Properties predicted by machine learning for known or invented materials

C2H8MgO6As2 (C2/c) by ML-r2SCAN+rVV10 => mean electron mass 1.00 m_e
hexagonal K3As(10-10)/orthorhombic Ca2Sn(101) by ML-r2SCAN+rVV10 with HSE06 band edges => valence offset (film less substrate) -0.93 eV